Compound; Symmetry; Functional; Interband ε2 at 1 eV
Rh6Fe3V3Zr4Hf2; P63/mmc; ML-r²SCAN; 47.4
Ag2PtSr2; Cmcm; ML-r²SCAN; 19.2
SnFeNd; P-62m; ML-r²SCAN; 29.1
GaPt4Sr2Ge3; P-4m2; ML-r²SCAN; 34.8
La12Co3Te6Ir2W; P4/mmm; ML-r²SCAN+rVV10; 12.9
Sc4Zn2Ga5; P2/m; ML-r²SCAN; 29.7
Pt6Mo3CrNb2; I-4m2; ML-r²SCAN; 50.6
PdRuLa2N; P4/mmm; ML-r²SCAN; 25.0
BaRhTe; P63/mmc; ML-r²SCAN+rVV10; 6.2
Pd6BiY9Ca3; Im-3; ML-r²SCAN; 31.8
GaZn4Sr2; P21/m; ML-r²SCAN; 39.5
Pd5HfSb2; I4/mmm; ML-r²SCAN; 29.2